crystal & space group & case & method & remark & result \\
\hline
Fe$_5$Pd$_3$ & C2/m & (1 0 0)-oriented surface & an ML model of the study of adsorption in HSE06+D4 (starting from r²SCAN's structures) & - & energy of adsorption of CO from the D4-corrected HSE06 hybrid functional -1.55 eV \\
CaMo$_3$S$_4$ & P$\bar{1}$ & neutral sulfur-site vacancy, S-rich & ML-r²SCAN+rVV10 & - & defect formation enthalpy ΔH$_f$ 3.72 eV \\
RbLa$_5$S$_8$ & C2/m & - & ML-r²SCAN+rVV10 & - & hole mass 2.35 m_e \\
La$_4$Al$_{16}$Ga$_3$Cu & C2/m & - & ML-r2SCAN & - & plasma energy ħω_p 3.83 eV \\
amorphous 45.5SrO·19.8Y$_2$O$_3$·34.7SiO$_2$ & - & - & ML-r2SCAN & a learned potential made the glass & predicted band gap (tail states included) 4.09 eV \\
amorphous 46.2Al$_2$O$_3$·48.5SiO$_2$·5.3La$_2$O$_3$ & - & - & ML-r2SCAN & a learned potential made the glass & formation energy E$_f$ -3.11 eV atom⁻¹ \\
Sc3Ru2Al2 & Pbcm & - & ML-r2SCAN & - & plasma energy ħω_p 1.88 eV \\
CuBe$_2$BaS$_4$ & I$\bar{4}$ & - & ML-r²SCAN+rVV10 & - & E$_f$ -1.18 eV atom⁻¹ \\
Mn$_2$SbAs$_3$W$_2$ & P$\bar{3}$m1 & - & ML-r2SCAN & - & plasma energy ħω_p 2.97 eV \\
CsWOBr4 & C2 & Br migration by the vacancy mechanism, charge: 2, path: the easiest & ML-HSE06 on a learned potential's paths & - & E$_{mig}$ 0.58 eV \\
H$_{11}$C$_{12}$N$_3$O$_4$ & Pmm2 & - & ML-r²SCAN+rVV10 & - & conduction-band effective mass 5.5 m_e \\
Li2CuAgGe2Se6 & P21/c & - & ML-HSE06 & - & predicted E$_g$ 1.91 eV \\
Ga$_{24}$Si$_5$CO$_{48}$ & P2/m & (1 0 1)-oriented surface & ML-r2SCAN & - & ionisation energy 7.87 eV \\
body-centered tetragonal In (110)/orthorhombic BaGeO$_3$ (001) & - & - & ML-r²SCAN+rVV10 & this method failed a lab check & W$_{sep}$ 0.51 J/m2 \\
Ba$_3$CaBe$_4$O$_8$ & P2$_1$/c & temperature: 300 & ML-r2SCAN & - & isotropic average of the lattice thermal conductivity tensor at 300 K without isotopic disorder (phonon Boltzmann equation, r2SCAN meta-GGA) 1.81 W m-1 K-1 \\
amorphous Mg51In42Ga7 oxide & - & - & ML-r²SCAN+rVV10 & a learned potential made the glass & ΔE$_f$ -2.27 eV atom⁻¹ \\
amorphous 33.3Al$_2$O$_3$·33.3Nb$_2$O$_5$·33.3TiO$_2$ & - & - & ML-r²SCAN with HSE06's shift & a learned potential made the glass; this method failed a lab check & predicted band gap energy by the Tauc method 4.24 eV \\
Zr$_2$Cu contact to diamond (111) & - & - & ML-r2SCAN & - & interfacial energy γ 2.16 J/m2 \\
SiSeO$_3$ & I4/m & (1 3 0)-oriented surface & ML-r2SCAN & - & surface energy 0.26 J/m2 \\
Hf$_4$YN$_3$ & Pm$\bar{3}$m & (1 0 0)-oriented surface & ML-RPBE & - & DFT (RPBE) adsorption energy for H* -0.62 eV \\
H4Au4C7S2N7 & P21/c & (10-1) surface & ML-r²SCAN+rVV10 & - & surface energy 0.24 J/m2 \\
Mg6Mn2MoWO14 & C2 & (100) surface, from the bulk band edges & ML-r²SCAN+U & - & ionisation energy 4.22 eV \\
Tl$_3$Bi$_2$Cl$_9$ & P$\bar{3}$m1 & - & ML-r²SCAN+rVV10 & - & conduction-band effective mass 0.61 m_e \\
amorphous In$_4$As$_{39}$Se$_{57}$ & - & - & ML-r²SCAN+rVV10 & a learned potential made the glass & Young's modulus 16.7 GPa \\
Sm3AgGeS7 & P63 & - & ML-r2SCAN & - & clamped-ion dielectric permittivity ε(∞) 7.00 \\
MnAl2Si & P63/mmc & Al migration by the vacancy mechanism, path: the easiest & ML-r²SCAN on a learned potential's paths & - & E$_{mig}$ 0.66 eV \\
Zr$_2$NbAl & P4/mmm & (2 1 2)-oriented surface & ML-BEEF-vdW, on RPBE's structures & - & ΔE$_{ads}$ of Cl* (DFT, BEEF-vdW) -2.59 eV \\
GaCoNi$_3$ & Pm$\bar{3}$m & - & ML-r2SCAN & - & G 81 GPa \\
FrCu$_{16}$B$_{15}$Se$_{32}$ & I$\bar{4}$ & (1 0 0)-oriented surface & ML-r2SCAN & - & surface energy 0.40 J/m2 \\
stack with a mixed oxide of calcium (50%) and promethium (50%) between amorphous SiO$_2$ and amorphous HfO$_2$ & - & - & ML-r2SCAN & a learned potential made the glass; this method failed a lab check; the HfO2 is largely crystalline & shift in threshold voltage -0.743 V \\
ZnCO$_3$ & Pbca & - & ML-HSE06 & - & predicted E$_g$ 5.88 eV \\
PtO$_2$ & R$\bar{3}$m & - & ML-HSE06+D3 & without LO-TO splitting & maximum zone-center phonon frequency (no LO-TO splitting) 607 1/cm \\